{"formula": "PbHfO3/Ba0.5Ca0.5Hf0.75Ge0.25O3 heterojunction on a (001) AgNbO3 substrate", "xc": "an ML model of a dielectric-dependent hybrid with spin–orbit coupling", "remark": "this method failed a lab check", "conduction band lineup (Ba0.5Ca0.5Hf0.75Ge0.25O3 measured from PbHfO3) [eV]": 1.9}
{"formula": "β-(AlxGa1−x)2O3 (x = 0.125)/β-LuGaO3 heterojunction on a (010) β-In0.25Ga1.75O3 substrate", "xc": "an ML model of a dielectric-dependent hybrid with spin–orbit coupling", "remark": "this method failed a lab check", "conduction band lineup (β-LuGaO3 measured from β-Al0.25Ga1.75O3) [eV]": 0.8}
{"formula": "Sr0.5Ca0.5Zr0.75Sn0.25O3/SrHf0.25Ti0.75O3 on Ba0.5Pb0.5SnO3(001)", "xc": "an ML model of a dielectric-dependent hybrid with spin–orbit coupling", "remark": "this method failed a lab check", "conduction band lineup (SrHf0.25Ti0.75O3 measured from Sr0.5Ca0.5Zr0.75Sn0.25O3) [eV]": -2.0}
{"formula": "LaScO3/PbTiO3 heterojunction on a (001) Sr0.5Pb0.5TiO3 substrate", "xc": "an ML model of a dielectric-dependent hybrid with spin–orbit coupling", "remark": "this method failed a lab check", "conduction band lineup (PbTiO3 measured from LaScO3) [eV]": -2.8}
{"formula": "BaHfxGe1−xO3 (x = 0.25)/SrHfO3 heterojunction on a (001) Ca0.5Pb0.5HfO3 substrate", "xc": "an ML model of a dielectric-dependent hybrid with spin–orbit coupling", "remark": "this method failed a lab check", "conduction band lineup (SrHfO3 measured from BaHf0.25Ge0.75O3) [eV]": 2.5}
{"formula": "β-Ga2O3/β-Al1.25In0.5Ga0.25O3 on β-Al1.5In0.25Ga0.25O3(010)", "xc": "an ML model of a dielectric-dependent hybrid with spin–orbit coupling", "remark": "this method failed a lab check", "conduction band lineup (β-Al1.25In0.5Ga0.25O3 measured from β-Ga2O3) [eV]": 0.4}
{"formula": "BiInO3/LaLuO3 on K0.5Ag0.5TaO3(001)", "xc": "an ML model of a dielectric-dependent hybrid with spin–orbit coupling", "remark": "this method failed a lab check", "conduction band lineup (LaLuO3 measured from BiInO3) [eV]": 2.7}
{"formula": "SrSnO3/BaTixGe1−xO3 (x = 0.25) heterojunction on a (001) Ba0.5Ca0.5ZrO3 substrate", "xc": "an ML model of a dielectric-dependent hybrid with spin–orbit coupling", "remark": "this method failed a lab check", "conduction band lineup (BaTi0.25Ge0.75O3 measured from SrSnO3) [eV]": -0.5}
{"formula": "NaSbO3/Ca0.5Pb0.5SnO3 on NaTa0.25Sb0.75O3(001)", "xc": "an ML model of a dielectric-dependent hybrid with spin–orbit coupling", "remark": "this method failed a lab check", "conduction band lineup (Ca0.5Pb0.5SnO3 measured from NaSbO3) [eV]": 1.5}
{"formula": "β-AlInxGa1−xO3 (x = 0.25)/β-Al0.25In0.5Ga1.25O3 heterojunction on a (001) β-Al0.5Ga1.5O3 substrate", "xc": "an ML model of a dielectric-dependent hybrid with spin–orbit coupling", "remark": "this method failed a lab check", "conduction band lineup (β-Al0.25In0.5Ga1.25O3 measured from β-AlIn0.25Ga0.75O3) [eV]": -0.8}
{"formula": "CaZrxSn1−xO3 (x = 0.75)/KTaO3 heterojunction on a (001) PbHfO3 substrate", "xc": "an ML model of a dielectric-dependent hybrid with spin–orbit coupling", "remark": "this method failed a lab check", "conduction band lineup (KTaO3 measured from CaZr0.75Sn0.25O3) [eV]": -2.1}
{"formula": "SrTixGe1−xO3 (x = 0.75)/BaTiO3 heterojunction on a (001) Y0.5Bi0.5ScO3 substrate", "xc": "an ML model of a dielectric-dependent hybrid with spin–orbit coupling", "remark": "this method failed a lab check", "conduction band lineup (BaTiO3 measured from SrTi0.75Ge0.25O3) [eV]": -0.3}
{"formula": "BiScO3/KTa0.25Sb0.75O3 on KTaO3(001)", "xc": "an ML model of a dielectric-dependent hybrid with spin–orbit coupling", "remark": "this method failed a lab check", "conduction band lineup (KTa0.25Sb0.75O3 measured from BiScO3) [eV]": -1.9}
{"formula": "β-AlGaO3/β-(InxGa1−x)2O3 (x = 0.125) heterojunction on a (−201) β-Al0.75In0.25GaO3 substrate", "xc": "an ML model of a dielectric-dependent hybrid with spin–orbit coupling", "remark": "this method failed a lab check", "conduction band lineup (β-In0.25Ga1.75O3 measured from β-AlGaO3) [eV]": -0.9}
{"formula": "BaTiO3/NaTaxSb1−xO3 (x = 0.5) heterojunction on a (001) BaSn0.25Ti0.75O3 substrate", "xc": "an ML model of a dielectric-dependent hybrid with spin–orbit coupling", "remark": "this method failed a lab check", "conduction band lineup (NaTa0.5Sb0.5O3 measured from BaTiO3) [eV]": 0.8}
{"formula": "NaSbO3/CaSnO3 heterojunction on a (001) PrScO3 substrate", "xc": "an ML model of a dielectric-dependent hybrid with spin–orbit coupling", "remark": "this method failed a lab check", "conduction band lineup (CaSnO3 measured from NaSbO3) [eV]": 1.7}
{"formula": "KNbO3/PbZrO3 heterojunction on a (001) SrSn0.5Ti0.5O3 substrate", "xc": "an ML model of a dielectric-dependent hybrid with spin–orbit coupling", "remark": "this method failed a lab check", "conduction band lineup (PbZrO3 measured from KNbO3) [eV]": 1.3}
{"formula": "β-Al1.25In0.25Ga0.5O3/β-Al0.75In0.5Ga0.75O3 heterojunction on a (001) β-Al0.5In1.5O3 substrate", "xc": "an ML model of a dielectric-dependent hybrid with spin–orbit coupling", "remark": "this method failed a lab check", "conduction band lineup (β-Al0.75In0.5Ga0.75O3 measured from β-Al1.25In0.25Ga0.5O3) [eV]": -0.4}
{"formula": "PbHfxSn1−xO3 (x = 0.5)/BaZrxSn1−xO3 (x = 0.5) heterojunction on a (001) La0.5Bi0.5ScO3 substrate", "xc": "an ML model of a dielectric-dependent hybrid with spin–orbit coupling", "remark": "this method failed a lab check", "conduction band lineup (BaZr0.5Sn0.5O3 measured from PbHf0.5Sn0.5O3) [eV]": 2.2}
{"formula": "LaAlO3/CaHfO3 heterojunction on a (001) BaZrO3 substrate", "xc": "an ML model of a dielectric-dependent hybrid with spin–orbit coupling", "remark": "this method failed a lab check", "conduction band lineup (CaHfO3 measured from LaAlO3) [eV]": 1.1}
{"formula": "La0.5Y0.5LuO3/Y0.5Bi0.5Sc0.25Lu0.75O3 on AgNbO3(001)", "xc": "an ML model of a dielectric-dependent hybrid with spin–orbit coupling", "remark": "this method failed a lab check", "conduction band lineup (Y0.5Bi0.5Sc0.25Lu0.75O3 measured from La0.5Y0.5LuO3) [eV]": -1.7}
{"formula": "Ba0.5Pb0.5Ti0.5Ge0.5O3/AgNbO3 on La0.5Bi0.5ScO3(001)", "xc": "an ML model of a dielectric-dependent hybrid with spin–orbit coupling", "remark": "this method failed a lab check", "conduction band lineup (AgNbO3 measured from Ba0.5Pb0.5Ti0.5Ge0.5O3) [eV]": -1.1}
{"formula": "Sr0.5Pb0.5Hf0.5Ge0.5O3/PbZrxTi1−xO3 (x = 0.75) heterojunction on a (001) YLuO3 substrate", "xc": "an ML model of a dielectric-dependent hybrid with spin–orbit coupling", "remark": "this method failed a lab check", "conduction band lineup (PbZr0.75Ti0.25O3 measured from Sr0.5Pb0.5Hf0.5Ge0.5O3) [eV]": -0.9}
{"formula": "PbSnO3/K0.5Ag0.5NbO3 on K0.5Ag0.5NbO3(001)", "xc": "an ML model of a dielectric-dependent hybrid with spin–orbit coupling", "remark": "this method failed a lab check", "conduction band lineup (K0.5Ag0.5NbO3 measured from PbSnO3) [eV]": -0.6}